{"formula": "Pd7AsTe8", "sg": "P-4", "xc": "ML-r2SCAN", "K0 [GPa]": 78}
{"formula": "Ti7Nb3Ge3C3", "sg": "P-6", "xc": "ML-r2SCAN", "K0 [GPa]": 175}
{"formula": "Ca8CuBi3Pd6Pt3", "sg": "No. 186", "xc": "ML-r2SCAN", "K0 [GPa]": 71}
{"formula": "YAl3(BSe3)3(SeH)3", "sg": "R3", "xc": "ML-r²SCAN+rVV10", "K0 [GPa]": 24.7}